Estimates, from a fitted model

# ML-estimated thermal conductivity [W m⁻¹ K⁻¹]; ML-estimated atomic volume Ω [Å³ per atom]; ML-estimated formation enthalpy [eV/atom]; ML-estimated melting temperature T_m [K]
Sc3Ni3Sb4 4.50, 18.96, -0.88, 1562
CrTeCl 2.95, 24.2, -0.85, 1065
Si3Sb2O9 3.16, 13.99, -2.50, 1194
CrSiS3 2.78, 19.18, -0.86, 1261
Ba3Ga3As5 1.56, 28.2, -0.90, 1420
CuP2La 13.7, 19.19, -1.00, 1530
EuNaO 2.61, 22.7, -1.94, 1341
ZnSnP0.46As1.54 2.80, 24.5, -0.26, 1071
Na0.5Li0.5LaTi2O6 1.86, 11.56, -3.33, 1816
Nd10S19 1.86, 21.8, -2.06, 1874
Li2HfAs2 (space group P-3m1) 3.55, 18.19, -0.94, 1691
Rb2HgI4 0.424, 46.1, -1.13, 635
KGaTe2 (space group C2/c) 1.35, 33.4, -0.81, 991
CsZnAs 2.09, 30.6, -0.54, 1173
Hg0.38Zn0.62Se 1.11, 24.6, -0.59, 1324
Cu0.054Li0.126HfSe2 1.91, 24.4, -1.46, 1658